{"formula": "amorphous Si–Al–Sr–O (24.1 at.% Si, 7.6 at.% Al, 4.3 at.% Sr and 64 at.% O)", "xc": "ML-r2SCAN with HSE06's shift", "remark": "a learned potential made the glass; this method failed a lab check", "refractive index at 633 nm": 1.529}